These calculated values have been blurred a little, so none is exact

1. Si, Sn-Ga pair (Sn(Si)–Ga(Si)): approximate HSE06 (remark: Ga_Si–Sn_Si(+1) may not be converged) binding energy (positive if they attract) (Ga_Si(-1) + Sn_Si(0) + 2 h⁺ → Ga_Si–Sn_Si(+1)) 0.12 eV
2. 4H-SiC, vacancy-Ti pair (V(C)–Ti(Si)): approximate HSE06 binding energy (positive if they attract) (Ti_Si(0) + v_C(+1) → Ti_Si–v_C(+1)) 1.46 eV
3. sinoite (Si2N2O), oxygen divacancy (V(O)–V(O)): approximate HSE06 binding energy (positive if they attract) (v_O(-1) + v_O(-1) → v_O–v_O(-2)) 0.45 eV
4. beta-Si3N4, Hf-Al pair (Hf(Si)–Al(Si)): approximate HSE06 binding energy (positive if they attract) (Al_Si(-1) + Hf_Si(0) → Al_Si–Hf_Si(-1)) -0.02 eV